Estimates, from a fitted model

# ML-estimated unit-cell parameter a [ångströms]; ML-estimated thermal conductivity [W/(m K)]
HfAl1.2Cu0.8 (P63/mmc) | 5.57 24
titanium silicide Ti$_6$Si$_5$ (P6$_3$/mmc) | 7.0 10
La21In7Fe8C12 (Fm-3m) | 11.0 1.4
zinc aluminum manganese germanide ZnAl$_{1.97}$Mn$_{0.03}$Ge$_2$ (P$\bar{3}$m1) | 4.91 10
Eu2CBr2O2 (P-3m1) | 5.38 1.9
intermetallic Sc$_4$ZnNiPt$_2$ (R$\bar{3}$m) | 5.21 24
NaYAg2F6 (Fm-3m) | 7.5 0.8
CeTe$_4$Pd$_3$ (Pm$\bar{3}$n) | 6.4 6.4